Estimated by a model fitted to DFT

{"formula": "InP", "case": "Cu_In–V_In complex with charge -5, zinc-blende", "xc": "ML-estimated HSE06", "kinetic barrier to long-range diffusion [eV]": 1.78}
{"formula": "CaF2", "sg": "Fm-3m", "case": "vacancy-mediated Nb diffusion, fluorite-type, on Ca's site, paired with a vacancy of Ca, charge -2", "xc": "surrogate r2SCAN", "rate-limiting migration barrier [eV]": 2.48}
{"formula": "zinc-blende ZnSe", "sg": "F-43m", "case": "nearest-neighbor pair of a missing Se atom and Y substituting for Zn", "xc": "ML-HSE06", "binding energy of the complex formed via Y_Zn(+1) + v_Se(-2) → Y_Zn–v_Se(-1) [eV]": 1.63}
{"formula": "quartz (SiO2)", "sg": "P3221", "case": "Zn_Si-Cu_i complex", "xc": "estimated HSE06", "binding energy (positive if they attract) (Zn_Si(-2) + Cu_i(-1) → Zn_Si–Cu_i(-3)) [eV]": -0.28}
{"formula": "germanium", "case": "Ga_Ge–V_Ge complex in charge state 0", "xc": "ML-estimated r2SCAN", "rate-limiting migration barrier [eV]": 0.92}
{"formula": "bixbyite Y2O3", "case": "Na in interstitial configuration in the +1 charge state", "xc": "ML-r2SCAN", "migration barrier [eV]": 1.43}
{"formula": "Al2O3", "sg": "C2/m", "case": "Lu in interstitial configuration with charge +1, θ-phase", "xc": "ML-predicted r2SCAN", "migration enthalpy [eV]": 1.64}
{"formula": "ZnTe", "case": "diffusing S interstitials, q = +2, zinc-blende", "xc": "ML-predicted r2SCAN", "migration energy [eV]": 0.76}
{"formula": "monoclinic HfO2", "case": "W substituting for Hf paired with one Nb atom in place of a host Hf atom at nearest-neighbour distance", "xc": "estimated HSE06", "equilibrium binding energy at the conduction band's bottom [eV]": -0.42}
{"formula": "zinc-blende GaP", "sg": "F-43m", "case": "interstitial Co as a nearest neighbour of the Br-on-P substitution", "xc": "ML-HSE06", "remark": "shallow levels aren't counted", "transition level above valence band (+1/0) [eV]": 1.85}
{"formula": "Si2N2O", "sg": "Cmc21", "case": "C on Si's site next to Ti on Si's site", "xc": "ML-predicted HSE06", "remark": "shallow levels aren't counted", "ε(+1/0) referenced to the valence band edge [eV]": 0.65}
{"formula": "bixbyite In2O3", "sg": "Ia-3", "case": "nearest-neighbor pair of an extra, interstitial Fe atom and Nb replacing an In atom", "xc": "surrogate HSE06", "remark": "shallow levels aren't counted", "transition level above valence band (+5/+4) [eV]": 0.27}
{"formula": "3C-SiC", "sg": "F-43m", "case": "N at a site normally held by C next to Mg occupying one C site", "xc": "surrogate HSE06", "remark": "shallow levels aren't counted", "transition level for 0/-1 relative to the VBM [eV]": 1.31}
{"formula": "alpha-quartz GeO2", "case": "Cu on the Ge sublattice immediately neighbouring a single Mg atom replacing Ge", "xc": "ML-HSE06", "binding energy (positive if they attract) (Fermi level at the conduction band's bottom) [eV]": -3.28}
{"formula": "wurtzite GaN", "case": "tin in place of one gallium atom beside a La_Ga substitution", "xc": "estimated HSE06", "fixed-charge binding energy (q = +1) [eV]": 0}
{"formula": "wurtzite AlN", "sg": "P63mc", "case": "interstitial K beside Sc substituting for Al", "xc": "surrogate HSE06", "binding energy of the complex formed via Sc_Al(0) + K_i(-1) → Sc_Al–K_i(-1) [eV]": 0.73}